LaPt3Ga4 in P4/mmm by ML-r2SCAN → C13 117 GPa